# Output of a DFT surrogate for materials that may not exist (not first-principles results)

When monoclinic C₁₀H₈N₆ (P2₁) is calculated with ML-r2SCAN+rVV10 shifted to the HSE06 gap, the optical absorption coefficient for vertical transitions at a wavelength of 589 nm is 0.0 per μm.